Compound & Symmetry & System & Functional & Ionization potential [eV] \\
\hline
barium aluminum arsenide (Ba$_3$AlAs$_3$) & Pnma, #62 & (001) surface plane & ML-r2SCAN+rVV10 & 2.5 \\
calcium zirconium nitride (Ca$_4$ZrN$_4$) & P-1, #2 & (001) surface plane & ML-r2SCAN+rVV10 & 2.3 \\
BaSb$_2$F$_8$ & C2/m, #12 & (10-1) surface plane & ML-r²SCAN & 7.1 \\
K$_2$MgGeS$_4$ & Fddd, #70 & (111) surface plane & ML-r2SCAN+rVV10 & 4.8 \\